Approximate values from a learned model for possibly hypothetical materials (not calculations):

amorphous Sc0.8Zn0.2O1.4 on GaN by ML-r²SCAN with hybrid band edges (remark: a learned potential made the glass; this method failed a lab check) → conduction band offset (Sc0.8Zn0.2O1.4 relative to GaN) 1.5 eV
a-GaLaO3/InGaAs2 stack by ML-r²SCAN with hybrid band edges (remark: a learned potential made the glass; this method failed a lab check) → conduction band offset (GaLaO3 relative to InGaAs2) 2.2 eV
a-Be0.7Zr0.3N2/4H-SiC stack by ML-r²SCAN with hybrid band edges (remark: a learned potential made the glass; this method failed a lab check) → conduction band offset (Be0.7Zr0.3N2 relative to 4H-SiC) -0.1 eV
a-Al0.9Ho0.1O0.91N0.39/single-layer molybdenum diselenide stack by ML-r²SCAN with hybrid band edges (remark: a learned potential made the glass; this method failed a lab check; 4f levels left out) → conduction band offset (Al0.9Ho0.1O0.91N0.39 relative to MoSe2) 1.7 eV
amorphous Ti0.7Si0.3O2 on Ge by ML-r²SCAN with hybrid band edges (remark: a learned potential made the glass; this method failed a lab check) → conduction band offset (Ti0.7Si0.3O2 relative to Ge) 1.6 eV
a-Si0.6Hf0.4O1.71N0.19/gallium nitride stack by ML-r²SCAN with hybrid band edges (remark: a learned potential made the glass; this method failed a lab check) → conduction band offset (Si0.6Hf0.4O1.71N0.19 relative to GaN) 2.9 eV
amorphous Be0.6Ga0.4O1.2 on GaN by ML-r²SCAN with hybrid band edges (remark: a learned potential made the glass; this method failed a lab check) → conduction band offset (Be0.6Ga0.4O1.2 relative to GaN) 1.6 eV
a-Hf0.8Be0.2O1.1N0.47/gallium nitride stack by ML-r²SCAN with hybrid band edges (remark: a learned potential made the glass; this method failed a lab check) → conduction band offset (Hf0.8Be0.2O1.1N0.47 relative to GaN) 1.2 eV
a-VScO4/gallium nitride stack by ML-r²SCAN with hybrid band edges (remark: a learned potential made the glass; this method failed a lab check) → conduction band offset (VScO4 relative to GaN) 0.9 eV
amorphous Er1O1.09N0.27 on monolayer MoSe2 by ML-r²SCAN with hybrid band edges (remark: a learned potential made the glass; this method failed a lab check; 4f levels left out) → conduction band offset (Er1O1.09N0.27 relative to MoSe2) 2.5 eV
a-Al0.5Ti0.5O1.5N0.17/4H-SiC stack by ML-r²SCAN with hybrid band edges (remark: a learned potential made the glass; this method failed a lab check) → conduction band offset (Al0.5Ti0.5O1.5N0.17 relative to 4H-SiC) -0.2 eV
a-Si0.8Ga0.2O1.63N0.18/indium arsenide stack by ML-r²SCAN with hybrid band edges (remark: a learned potential made the glass; this method failed a lab check) → conduction band offset (Si0.8Ga0.2O1.63N0.18 relative to InAs) 4.1 eV
a-Ga0.8Y0.2O1.5/gallium nitride stack by ML-r²SCAN with hybrid band edges (remark: a learned potential made the glass; this method failed a lab check) → conduction band offset (Ga0.8Y0.2O1.5 relative to GaN) 0.6 eV
amorphous SbTaO5 on monolayer MoSe2 by ML-r²SCAN with hybrid band edges (remark: a learned potential made the glass; this method failed a lab check) → conduction band offset (SbTaO5 relative to MoSe2) 0.2 eV
a-Si0.9Al0.1O1.95/single-layer molybdenum ditelluride stack by ML-r²SCAN with hybrid band edges (remark: a learned potential made the glass; this method failed a lab check) → conduction band offset (Si0.9Al0.1O1.95 relative to MoTe2) 2.3 eV
a-Ga0.8B0.2O1.5/4H-SiC stack by ML-r²SCAN with hybrid band edges (remark: a learned potential made the glass; this method failed a lab check) → conduction band offset (Ga0.8B0.2O1.5 relative to 4H-SiC) -0.5 eV
amorphous Ge0.7Sn0.3O2 on GaN by ML-r²SCAN with hybrid band edges (remark: a learned potential made the glass; this method failed a lab check) → conduction band offset (Ge0.7Sn0.3O2 relative to GaN) -0.1 eV
a-Ta0.9Si0.1O2.45/single-layer molybdenum disulfide stack by ML-r²SCAN with hybrid band edges (remark: a learned potential made the glass; this method failed a lab check) → conduction band offset (Ta0.9Si0.1O2.45 relative to MoS2) 1.1 eV
a-Be0.5Si0.5O1.09N0.27/gallium nitride stack by ML-r²SCAN with hybrid band edges (remark: a learned potential made the glass; this method failed a lab check) → conduction band offset (Be0.5Si0.5O1.09N0.27 relative to GaN) 3.5 eV
a-Al0.6Be0.4O1.3/4H-SiC stack by ML-r²SCAN with hybrid band edges (remark: a learned potential made the glass; this method failed a lab check) → conduction band offset (Al0.6Be0.4O1.3 relative to 4H-SiC) 1.3 eV
a-Ge0.9Ta0.1O2.05/single-layer molybdenum diselenide stack by ML-r²SCAN with hybrid band edges (remark: a learned potential made the glass; this method failed a lab check) → conduction band offset (Ge0.9Ta0.1O2.05 relative to MoSe2) 0.4 eV
amorphous Al0.6Ca0.4O1.11N0.12 on GaN by ML-r²SCAN with hybrid band edges (remark: a learned potential made the glass; this method failed a lab check) → conduction band offset (Al0.6Ca0.4O1.11N0.12 relative to GaN) 1.9 eV
a-Al0.5Sn0.5S1.5N0.17/4H-SiC stack by ML-r²SCAN with hybrid band edges (remark: a learned potential made the glass; this method failed a lab check) → conduction band offset (Al0.5Sn0.5S1.5N0.17 relative to 4H-SiC) 0.2 eV
a-Al0.8Ga0.2O1.5/Si3Ge stack by ML-r²SCAN with hybrid band edges (remark: a learned potential made the glass; this method failed a lab check) → conduction band offset (Al0.8Ga0.2O1.5 relative to Si3Ge) 1.2 eV
amorphous Zr0.8Y0.2O1.9 on 4H-SiC by ML-r²SCAN with hybrid band edges (remark: a learned potential made the glass; this method failed a lab check) → conduction band offset (Zr0.8Y0.2O1.9 relative to 4H-SiC) 0.3 eV
a-Zr0.7Sr0.3O1.7/gallium nitride stack by ML-r²SCAN with hybrid band edges (remark: a learned potential made the glass; this method failed a lab check) → conduction band offset (Zr0.7Sr0.3O1.7 relative to GaN) 1.7 eV
amorphous Be0.5Zr0.5O1.09N0.27 on GaN by ML-r²SCAN with hybrid band edges (remark: a learned potential made the glass; this method failed a lab check) → conduction band offset (Be0.5Zr0.5O1.09N0.27 relative to GaN) 1.2 eV
amorphous Ta0.9Ba0.1O2.35 on GaN by ML-r²SCAN with hybrid band edges (remark: a learned potential made the glass; this method failed a lab check) → conduction band offset (Ta0.9Ba0.1O2.35 relative to GaN) 1.4 eV
a-Ga0.6Ti0.4O1.46P0.16/4H-SiC stack by ML-r²SCAN with hybrid band edges (remark: a learned potential made the glass; this method failed a lab check) → conduction band offset (Ga0.6Ti0.4O1.46P0.16 relative to 4H-SiC) 0.2 eV
amorphous Nb0.9Tm0.1O2.4 on 4H-SiC by ML-r²SCAN with hybrid band edges (remark: a learned potential made the glass; this method failed a lab check; 4f levels left out) → conduction band offset (Nb0.9Tm0.1O2.4 relative to 4H-SiC) -0.2 eV
a-Ga0.9Ca0.1O1.45/single-layer molybdenum ditelluride stack by ML-r²SCAN with hybrid band edges (remark: a learned potential made the glass; this method failed a lab check) → conduction band offset (Ga0.9Ca0.1O1.45 relative to MoTe2) 0.0 eV
a-Si0.7Y0.3O1.13N0.48/4H-SiC stack by ML-r²SCAN with hybrid band edges (remark: a learned potential made the glass; this method failed a lab check) → conduction band offset (Si0.7Y0.3O1.13N0.48 relative to 4H-SiC) 1.7 eV